# Properties predicted by machine learning for possibly hypothetical materials (not first-principles results)

ZrZn2Ge2 [P-3m1, trigonal]
functional: ML-r2SCAN+rVV10
cohesive energy: 3.77 eV/atom